Learned estimates of DFT results for real and hypothetical materials (not simulated directly).

SrK$_{4}$P$_{2}$ (R$\bar{3}$m), (10$\bar{1}$1) surface plane by ML-DFT-r2SCAN → ionization energy 2.0 eV
Sc$_{2}$PdBaSe$_{4}$ (Cmcm), (1 0 0) surface plane by ML-r2SCAN+rVV10 → ionization energy 4.3 eV
V$_{2}$LiKSi$_{4}$O$_{12}$ (C2/m), (1 0 1) surface plane by ML-r2SCAN+U → ionization energy 4.5 eV
TiThO$_{4}$ (P2$_{1}$2$_{1}$2), (0 0 1) surface plane by ML-r2SCAN+rVV10 → ionization energy 6.8 eV